Estimates only: a machine-learned model predicted what each named method would give, and no value below is a calculation or measurement. Some random noise has been added.

What does ML-estimated HSE06 give for the defect-pair binding energy of one Cl atom in place of a host O atom immediately neighbouring vanadium at an interstitial site in monoclinic ZrO2 (remark: all defects neutral)? about -0.6 eV.
For P on the N sublattice with a single Pd interstitial as its nearest neighbour in bulk hexagonal BN, the association energy (energy released on pairing, with all species neutral) expected from ML-estimated HSE06 is about 1.71 eV.
We consider ZrSiO4 with a vacancy on the O sublattice sitting right next to substitutional Al on the Si site, for which the ML-estimated HSE06 pair binding energy (neutral charge states, negative if unbound) is 3.97 eV.
[ML-estimated HSE06] The binding energy (energy released when two neutral defects form a neutral pair) for a single Ni atom replacing La as a nearest neighbour of an interstitial Fe atom in hexagonal La2O3 is 2.4 eV.
The value we adopt for the ML-estimated HSE06 neutral-pair binding energy of a single Co interstitial immediately neighbouring H at an interstitial site in InGaAs2 (P-4m2) is 2.04 eV.
